Provenance: each value below was estimated by a machine-learned model emulating the named method, and none was calculated or measured. Some random noise has been added.

Checked the surrogate HSE06 binding energy (separated minus paired, all defects neutral) for the nearest-neighbour configuration of one Zr atom in an interstitial position and Pt at an interstitial site in C (Fd-3m) and got 4.8 eV.
Note on the nearest-neighbour pair of W on the Zr sublattice and a single Li interstitial in ZrO2 (P21/c): association energy (energy released on pairing, with all species neutral) with surrogate HSE06 is 3.7 eV.
If you need the pair binding strength (energy by which the neutral pair lies below its separate neutral constituents) for Au on the Si sublattice paired with the Zn interstitial at nearest-neighbour distance in silicon, surrogate HSE06 gives 1.71 eV.
We consider tetragonal SrTiO3 with the Au_i defect sitting right next to a single Cr atom replacing Sr, for which the surrogate HSE06 association energy (energy released on pairing, with all species neutral) is 4.3 eV.
When the As-on-Si substitution sitting between the Ta (bcc) film and the Si(110) surface (remark: an idealized interface) is treated with surrogate r2SCAN, the segregation energy per dopant atom is -0.7 eV.
For an interstitial Zn atom in the first coordination shell of a single Y atom replacing Ge in SiGe, surrogate HSE06 gives the binding energy (cost of moving the two defects far apart, all species neutral) as 3.24 eV.
As for one Ti atom in an interstitial position in the interfacial region of amorphous TiO2/Ge(001) (remark: an idealized interface; a learned potential made the glass), the interface segregation energy (lowest-energy interface site minus semiconductor bulk site) with surrogate r2SCAN comes out at -5.28 eV.
Note that the surrogate HSE06 interstitial trapping energy for one Na atom in an interstitial position held at a single Ga3V defect in Ge (remark: all defects neutral) is 2.1 eV.
Estimated bulk-to-interface transfer energy (dopant energy at the best interface site minus that in the semiconductor) for interstitial vanadium at the buried interface of Rh-covered Ge(001) (remark: an idealized interface) (surrogate r2SCAN): -3.1 eV.
Checked the surrogate r2SCAN work of separation after relaxation for Ag(111)/Mo-ended Mo3Si(001) (A15 structure) with H at an areal density of 6.3 nm^-2 between film and substrate (remark: not checked against measurements) and got 1.56 J/m².
Entry for the nearest-neighbour pair of Nb on the B sublattice and a vacant As site in BAs (F-43m) (remark: all defects neutral): surrogate HSE06 pairwise binding energy = about 4.0 eV.
Our surrogate r2SCAN estimate of the bulk-to-interface transfer energy (dopant energy at the best interface site minus that in the semiconductor) for substitutional Al sitting between the NiAs2 film and the Si(001) surface (remark: an idealized interface) is about -1.1 eV.
